Surrogate-model predictions

Q: What does ML-HSE06 give for Sb on Si's site next to interstitial Be in 4H-SiC (P63mc)?
A: The binding energy (positive if they attract) (Sb_Si(+1) + Be_i(0) → Sb_Si–Be_i(+1)) is 0.27 eV.

Q: What does ML-HSE06 give for interstitial N next to interstitial Ni in diamond-cubic Ge (Fd-3m)?
A: The binding energy (positive if they attract) (N_i(+1) + Ni_i(0) → N_i–Ni_i(+1)) is 0.64 eV.

Q: What does ML-predicted HSE06 give for Al on Ga's site next to interstitial Co in β-Ga2O3 (C2/m)?
A: The binding energy (positive if they attract) (between neutral defects) is -0.04 eV.

Q: What does estimated HSE06 give for the N-Mo pair (N_{i}–Mo_{Ga}) in wurtzite gallium(III) nitride (remark: shallow levels aren't counted)?
A: The transition level above valence band (+2/+1) is 1.22 eV.

Task: estimate the ML-estimated HSE06 result for the Cu-vacancy pair (Cu_{i}–V_{As}) in zinc-blende aluminum arsenide (remark: shallow levels aren't counted).
Answer: transition level above valence band (-1/-2) 2.02 eV

Task: estimate the ML-estimated HSE06 result for the Li-C pair (Li_{La}–C_{La}) in rhombohedral perovskite LAO (remark: shallow levels aren't counted).
Answer: transition level below conduction band (-5/-6) 0.01 eV

Q: What does ML-estimated HSE06 give for the Ni-Ni pair (Ni_{i}–Ni_{i}) in C-type yttria (remark: shallow levels aren't counted)?
A: The transition level above valence band (-1/-2) is 5.37 eV.

Q: What does ML-HSE06 give for B on W's site next to O on Se's site in 2H-WSe2 (P63/mmc)?
A: The binding energy (positive if they attract) (between neutral defects) is 0.07 eV.

Q: What does ML-predicted HSE06 give for the N-Fe pair (N_{O}–Fe_{Zr}) in ordered Hf0.5Zr0.5O2 (Pc) (an ordered alloy)?
A: The binding energy (positive if they attract) (Fe_Zr(0) + N_O(+4) → Fe_Zr–N_O(+4)) is 1.9 eV.

Q: What does estimated HSE06 give for diffusion of interstitial C in ordered zinc-blende Si0.5Ge0.5 (F-43m) (-2 charge state)?
A: The migration barrier is 0.84 eV.

Task: estimate the ML-HSE06 result for the Lu-I pair (Lu_{Hf}–I_{O}) in hafnia (Pca21).
Answer: binding energy (positive if they attract) (between neutral defects) 5.13 eV

Q: What does ML-HSE06 give for the Si-Mg pair (Si_{As}–Mg_{B}) in cubic boron arsenide (F-43m)?
A: The binding energy (positive if they attract) (Fermi level at mid-gap) is -0.84 eV.

Task: estimate the ML-estimated HSE06 result for the Zr-C pair (Zr_{Al}–C_{Al}) in wurtzite aluminum nitride (P63mc) (remark: shallow levels aren't counted).
Answer: transition level above valence band (-1/-2) 4.56 eV

Task: estimate the ML-predicted HSE06 result for the Cl-Bi pair (Cl_{i}–Bi_{C}) in carbon (Fd-3m).
Answer: binding energy (positive if they attract) (Bi_C(-1) + Cl_i(-1) → Bi_C–Cl_i(-2)) 1.09 eV

Q: What does ML-estimated HSE06 give for the Na-P pair (Na_{i}–P_{Si}) in alpha-quartz silicon dioxide?
A: The binding energy (positive if they attract) (P_Si(-1) + Na_i(+1) → P_Si–Na_i(0)) is 1.98 eV.

Q: What does ML-estimated HSE06 give for the Sc-Al pair (Sc_{Si}–Al_{Si}) in beta-silicon nitride?
A: The binding energy (positive if they attract) (Al_Si(0) + Sc_Si(+1) → Al_Si–Sc_Si(+1)) is 0.4 eV.

Q: What does estimated HSE06 give for the Ba-Al pair (Ba_{In}–Al_{In}) in IGZO (P2/m) (an ordered alloy)?
A: The binding energy (positive if they attract) (between neutral defects) is 0.53 eV.

Task: estimate the surrogate r2SCAN result for Si migration by the interstitial mechanism in WS2 (P63/mmc) (bulk 2H, charge 0).
Answer: migration barrier 0.93 eV

Task: estimate the ML-predicted HSE06 result for the Zr-Lu pair (Zr_{Si}–Lu_{Si}) in hafnon (hafnium orthosilicate).
Answer: binding energy (positive if they attract) (between neutral defects) 0.17 eV

Task: estimate the surrogate HSE06 result for the P-Al pair (P_{Zn}–Al_{Zn}) in B4 zinc(II) oxide.
Answer: binding energy (positive if they attract) (Al_Zn(+1) + P_Zn(+1) → Al_Zn–P_Zn(+2)) -0.45 eV

Task: estimate the surrogate HSE06 result for Sr on La's site next to interstitial C in hexagonal La2O3 (P-3m1) (remark: shallow levels aren't counted).
Answer: transition level above valence band (+1/-1) 3.16 eV

Q: What does ML-estimated HSE06 give for Ta on Mo's site next to Ti on Mo's site in 2H-MoS2 (P63/mmc)?
A: The binding energy (positive if they attract) (Ta_Mo(-1) + Ti_Mo(-2) → Ta_Mo–Ti_Mo(-3)) is -1.01 eV.

Q: What does ML-HSE06 give for the Si-In pair (Si_{Zr}–In_{Zr}) in monoclinic zirconium dioxide?
A: The binding energy (positive if they attract) (In_Zr(-1) + Si_Zr(-1) → In_Zr–Si_Zr(-2)) is 0.12 eV.

Task: estimate the estimated HSE06 result for Be on In's site next to interstitial O in bixbyite In2O3 (Ia-3).
Answer: binding energy (positive if they attract) (Be_In(-1) + O_i(0) → Be_In–O_i(-1)) 0.8 eV

Task: estimate the ML-predicted HSE06 result for diffusion of interstitial S in tetragonal stannous oxide (P4/nmm) (+2 charge state).
Answer: migration barrier 1.16 eV

Q: What does ML-estimated HSE06 give for the Li-Mg pair (Li_{i}–Mg_{Ti}) in anatase titania?
A: The binding energy (positive if they attract) (Mg_Ti(+1) + Li_i(+1) → Mg_Ti–Li_i(+2)) is 0.15 eV.

Task: estimate the ML-predicted HSE06 result for the vacancy-Te pair (V_{O}–Te_{O}) in sinoite (disilicon dinitride oxide).
Answer: binding energy (positive if they attract) (Te_O(0) + v_O(-1) → Te_O–v_O(-1)) 1.03 eV

Q: What does surrogate HSE06 give for Fe on Ga's site next to Te on As's site in zinc-blende GaAs (F-43m)?
A: The binding energy (positive if they attract) (Fermi level at the valence band's top) is 0.2 eV.

Q: What does ML-estimated HSE06 give for the N-B pair (N_{i}–B_{Si}) in c-silicon?
A: The binding energy (positive if they attract) (B_Si(-1) + N_i(+1) → B_Si–N_i(0)) is 1.24 eV.

Q: What does surrogate r2SCAN give for diffusion of interstitial Fe in cuprite copper(I) oxide (Pn-3m) (neutral)?
A: The migration barrier is 0.32 eV.

Task: estimate the estimated HSE06 result for the Si-P pair (Si_{Sc}–P_{Sc}) in bixbyite scandia (remark: shallow levels aren't counted).
Answer: transition level below conduction band (+3/+1) 2.03 eV

Task: estimate the ML-HSE06 result for the Y-C pair (Y_{B}–C_{N}) in boron nitride (F-43m).
Answer: binding energy (positive if they attract) (Fermi level at the valence band's top) 1.62 eV